Learned estimates of DFT results (not simulated directly)

Formula; Space group; Case; Theory; Remark; Result
triclinic NiMoO4; P-1; -; ML-r²SCAN+U; without LO-TO splitting; maximum zone-center phonon frequency (no LO-TO splitting) 934 1/cm
monoclinic La6Sr2Mg; C2/m; (La_Sr + Sr_La) defect complex, charge: 0; ML-r²SCAN; -; swap energy ΔE_swap for two nearby atoms -0.07 eV
monoclinic TaCu3; C2/m; -; ML-r²SCAN, quasi-harmonic to first order; -; r²SCAN orientation-averaged coefficient of linear thermal expansion at room temperature 11.2 ppm/K
amorphous Ti0.66Nb0.3Al0.04O2.13; -; -; ML-r²SCAN; a learned potential made the glass; static relative permittivity 28.2
trigonal Ra5Nb4O15; P-3m1; O vacancy migration, ion charge: -2, path: the easiest; ML-r²SCAN on a learned potential's paths; -; migration barrier Em 1.07 eV
amorphous As56S38Se6; -; -; an ML model of a learned potential; -; density 3.51 g/cm3
triclinic Sr3La2Mg3N3F9; P1; -; ML-r²SCAN; -; static relative permittivity 19.4
MgFeSi2Se6; C2/c; -; ML-r²SCAN+U; without LO-TO splitting; maximum zone-center phonon frequency (no LO-TO splitting) 472 1/cm